Estimated by a model fitted to DFT

1. hexagonal WN (10-10) on an orthorhombic V2C (110) substrate: ML-predicted r²SCAN+rVV10 work of separation 3.79 J/m²